Surrogate-model predictions

Formula & Functional & Remark & Work of separation [J/m²] \\
\hline
Ag(001) on MoO2(010) (tugarinovite structure) & estimated r2SCAN+rVV10 & this method has passed no lab check, and failed one on pairs that react & 0.8 \\
AlF3(11-20) (R-3c)/Sr2Nb2O7(010) (Cmc21) junction & estimated r2SCAN+rVV10 & - & 0.8 \\